Surrogate-model predictions

* NiSb(101̄1)/Cr₅B₃(001): ML-predicted r²SCAN+rVV10 work of separation 3.81 J/m²
* V(110)/LaRh(010): ML-predicted r²SCAN+rVV10 work of separation 2.84 J/m²
* Pnma Ni3B(001) on Pm-3m TmTl(100): ML-predicted r²SCAN+rVV10 work of separation 3.97 J/m²
* SrTiO₃(100)/Ba₂PdF₆(100): ML-predicted r²SCAN+rVV10 work of separation 1.5 J/m²
* Pm-3n Nb3Te(100) on Fd-3m Si(100): ML-predicted r²SCAN+rVV10 (remark: this method failed a lab check: work of separation) work of separation 3.39 J/m²
* Pb(100)/Co₂Si(100): ML-predicted r²SCAN+rVV10 work of separation 2.66 J/m²
* Ca(111) on B-ended ReB2(0001) (rhenium diboride structure): ML-predicted r²SCAN+rVV10 (remark: this method has passed no lab check, and failed one on pairs that react) work of separation 2.74 J/m²
* YH₂(111)/RbSmS₂(0001): ML-predicted r²SCAN+rVV10 (remark: this method failed a lab check: work of separation) work of separation 0.14 J/m²
* Fm-3m InTe(100) on I-42d CuPN2(101): ML-predicted r²SCAN+rVV10 (remark: this method failed a lab check: work of separation) work of separation 1.61 J/m²
* Ag(111)/V₂C(110): ML-predicted r²SCAN+rVV10 work of separation 2.91 J/m²
* Cu(111) on HfN(110) (rock salt structure): ML-predicted r²SCAN+rVV10 (remark: this method has passed no lab check, and failed one on pairs that react) work of separation 3.13 J/m²
* LaOF(101)/Li₂Te(111): ML-predicted r²SCAN+rVV10 work of separation 0.54 J/m²
* LaPd₃(100)/Ta₂B(211): ML-predicted r²SCAN+rVV10 work of separation 4.27 J/m²
* fcc Co(111)/BaNb₇O₉(001): ML-predicted r²SCAN+rVV10 work of separation 1.68 J/m²
* Co₂MnSi(111)/BaF₂(110): ML-predicted r²SCAN+rVV10 (remark: this method failed a lab check: work of separation) work of separation 0.71 J/m²
* I-42m V3S(101) on Pm-3m HfRu(110): ML-predicted r²SCAN+rVV10 work of separation 3.59 J/m²
* KBr(100)/CaZrO₃(010): ML-predicted r²SCAN+rVV10 work of separation 0.43 J/m²
* PbBrF(001)/MgO(100): ML-predicted r²SCAN+rVV10 work of separation 0.32 J/m²
* Y₃Ge₅(001)/Ir₃Ge₇(100): ML-predicted r²SCAN+rVV10 work of separation 1.95 J/m²
* Pt₂Si(100)/NdSe₂(100): ML-predicted r²SCAN+rVV10 (remark: this method failed a lab check: work of separation) work of separation 1.2 J/m²
* NbIr₃(111)/MgAg(110): ML-predicted r²SCAN+rVV10 work of separation 3.37 J/m²
* Pt(111)/NbSi₂(101̄0): ML-predicted r²SCAN+rVV10 work of separation 4.9 J/m²
* CaAg(010)/PtSn₂(111): ML-predicted r²SCAN+rVV10 work of separation 1.69 J/m²
* F-43m BP(110) on Pm-3m RbCaF3(110): ML-predicted r²SCAN+rVV10 work of separation 1.04 J/m²
* KNdS₂(101̄4)/rhombohedral BaTiO₃(112̄0): ML-predicted r²SCAN+rVV10 work of separation 0.86 J/m²
* I4/m Ta4N5(001) on C2/m NbAs2(20-1): ML-predicted r²SCAN+rVV10 work of separation 1.74 J/m²
* Au(111) on LaScO₃(100) (orthorhombic perovskite type): ML-predicted r²SCAN+rVV10 (remark: this method failed a lab check: a work of adhesion's change between two substrates) work of separation 0.93 J/m²
* PdHg(110)/RbAu(110): ML-predicted r²SCAN+rVV10 (remark: this method failed a lab check: work of separation) work of separation 1.02 J/m²
* TaN(101̄0) (P6̄2m)/SiO₂(101) (I4̄2d): ML-predicted r²SCAN+rVV10 (remark: this method failed a lab check: work of separation) work of separation 2.89 J/m²
* YH₂(111)/rhombohedral MoS₂(0001): ML-predicted r²SCAN+rVV10 (remark: this method failed a lab check: work of separation) work of separation 0.81 J/m²
* AlSb(110)/ThSe₂(101): ML-predicted r²SCAN+rVV10 work of separation 0.72 J/m²
* Fm-3m LaH2(111) on Fm-3m CaS(100): ML-predicted r²SCAN+rVV10 (remark: this method failed a lab check: work of separation) work of separation 0.61 J/m²